Estimated by a model fitted to DFT

{"compound": "beta-silicon nitride", "system": "beryllium at the silicon position next to a nitrogen-site vacancy (Be_Si–V_N)", "method": "estimated DFT-HSE06", "remark": "shallow levels aren't counted", "Ec − ε(2+/1+) [eV]": 5.77}